Estimated by a model fitted to DFT

1. HfO₂ (Pca2₁), In_Hf–La_Hf complex: ML-predicted DFT-HSE06 association energy for neutral defects (isolated defects minus complex) 0.91 eV
2. α-Al₂O₃, Fe_Al–Na_Al complex: ML-DFT-HSE06 (remark: shallow levels aren't counted) (0/−1) CTL below the CBM 6.61 eV
3. wurtzite GaN, Mn_Ga–W_Ga complex: ML-DFT-HSE06 (remark: shallow levels aren't counted) (0/−1) CTL above the VBM 3.17 eV
4. beta-Si₃N₄, C_Si–Na_Si complex: surrogate DFT-HSE06 (remark: shallow levels aren't counted) (−1/−2) CTL above the VBM 2.26 eV
5. zinc-blende GaAs, As_Ga–Be_Ga complex: estimated DFT-HSE06 association energy for (As_Ga–Be_Ga)• from As_Ga•• + Be_Ga′ (isolated defects minus complex) 0.52 eV
6. 4H-SiC (P6₃mc), Hᵢ–Niᵢ complex: ML-DFT-HSE06 association energy for (Hᵢ–Niᵢ)•• from Hᵢ• + Niᵢ• (isolated defects minus complex) -0.19 eV
7. wurtzite AlN, Fe_Al–Sn_Al complex: surrogate DFT-HSE06 association energy for neutral defects (isolated defects minus complex) 1.95 eV
8. HfZrO4 (Pc), Ag on Hf's site next to Ca on Hf's site, an ordered alloy: ML-predicted DFT-HSE06 association energy for (Ag_Hf–Ca_Hf)′′′′′ from Ag_Hf′′′ + Ca_Hf′′ (isolated defects minus complex) -0.73 eV
9. Ge-I, Ga_Ge–Cᵢ complex: ML-estimated DFT-HSE06 (remark: shallow levels aren't counted) (0/−1) CTL above the VBM 0.49 eV
10. diamond cubic Si (Fd3̄m), Se_Si–Naᵢ complex: ML-predicted DFT-HSE06 association energy for (Se_Si–Naᵢ)× from Se_Si× + Naᵢ• + e⁻ (isolated defects minus complex) 0.57 eV
11. alpha-quartz SiO₂, Fe_Si–Na_Si complex: surrogate DFT-HSE06 (remark: shallow levels aren't counted) (+1/0) CTL above the VBM 1.41 eV
12. cubic diamond (C), Al_C–Sb_C complex: surrogate DFT-HSE06 (remark: shallow levels aren't counted) (+2/+1) CTL above the VBM 1.48 eV